1. Al<sub>0.47</sub>Si<sub>0.34</sub>Sr<sub>0.19</sub>O<sub>x</sub>N<sub>y</sub> glass (N/(N+O) = 0.06): ML-DFT (r2SCAN) (remark: a learned potential made the glass) formation energy -3.00 eV/atom